Within ML-r2SCAN+rVV10, La4Sb2AsS in P3m1 is found to have a formation energy of -1.79 eV per atom.